Predictions of a model fitted to DFT for known or invented materials:

Compound & Space group & Theory & Sound velocity v$_T$ (shear mode) [km s⁻¹] \\
\hline
Sc$_2$Ru$_2$In & Immm, orthorhombic & ML-r2SCAN & 2.2 \\